Estimated by a model fitted to DFT

Calculations on the (Mn_Hf + F_i) complex in monoclinic HfO2 (P21/c, monoclinic) with estimated hybrid DFT (HSE06) yield a pair binding energy for neutral defects (positive if bound) of 0.79 eV.

With ML-hybrid DFT (HSE06), we obtain for Al on Si's site next to interstitial Na in 3C-SiC (F-43m) a pair binding energy for neutral defects (positive if bound) of 2.64 eV.

With estimated hybrid DFT (HSE06), we obtain for the (Si_Al + Te_N) complex in AlN a pair binding energy for (Si_Al–Te_N) (q = 0) formed from Si_Al (q = +1) + Te_N (q = -1) (positive if bound) of 1.96 eV.